Estimates, from a fitted model

# ML-estimated fundamental band gap [electron volts]; ML-estimated incompressibility [gigapascals]; ML-estimated total thermal conductivity [W/(m K)]; ML-estimated energy of formation [eV/atom]; ML-estimated Debye temperature [K]
TbAgSe₂, 1.7 56 0.89 -1.36 206
Ge₀.₀₁Si₀.₉₉, 1.1 90 64 -0.07 621
Ba8Al2RuO14, 1.4 90 1.36 -2.89 311
Ce8As2S15, 2.1 63 1.09 -2.02 280
Hg₃SbSe₄Br, 2.0 27 0.350 -0.33 133
La₂Li₃FeN₄, 1.0 100 3.83 -1.00 422
Ba₀.₈₅Ca₀.₁₅Cu₂SnSe₄, 1.6 43 0.72 -0.85 215
HfCu₁.₈K₀.₂Te₃, 0.47 37 1.07 -0.63 177
AgYSi₀.₉Ge₀.₁S₄, 3.0 55 0.99 -1.25 281
Ti₁.₉₂Si₀.₀₈O₃, 0.39 200 3.78 -3.16 659
LuEu₄Ga₇Ta₄O₂₆, 2.6 140 2.14 -2.91 388
Ga1.6Sb0.4Se0.15, 0.79 50 8.5 -0.14 226
Pr0.7Dy0.3ZnAsO, 1.7 90 2.22 -1.96 307
LuAsS₄, 2.4 42 2.32 -0.95 236
Pb₂AsSbSe₅, 0.9 39 0.494 -0.34 170
RbFeHgSe₃, 1.2 22 0.73 -0.66 147
RbSc₀.₀₂Y₀.₉₈Te₂O₆, 3.6 34 1.22 -2.05 247
Ca0.1Ti2Cu0.9O5, 2.1 170 2.94 -2.75 599
Sr2GaCuO5, 1.9 110 3.42 -2.26 411
MgFePrO₃F₂, 2.5 120 4.08 -3.13 459
HoFe₀.₂₅Cr₀.₇₅O₃, 2.2 190 3.11 -3.11 501
MgBr₀.₈Cl₁.₂, 6.7 24 2.73 -2.07 239
Ba0.75Sr0.25DyCuS3, 2.3 60 1.22 -1.94 278
Ti₀.₉₄V₀.₀₆O₂, 3.1 200 5.4 -3.23 701
Mn₂V₁.₄Fe₀.₆O₇, 1.6 110 2.78 -2.18 447
K2PdSe2, 1.5 32 1.68 -1.00 202
NaBaFe5O9, 2.0 110 3.52 -1.95 422
La₃Bi₅S₃O₉, 1.7 70 1.25 -2.04 261
K4TlW2AuCl16, 2.0 15 0.55 -1.39 138
CsGd₃Zn₂O₇, 4.4 100 1.81 -2.93 337
K0.3Rb0.7MnI3, 3.4 12 0.51 -1.15 109
Zn₃NiO₄, 3.4 170 8.0 -1.63 503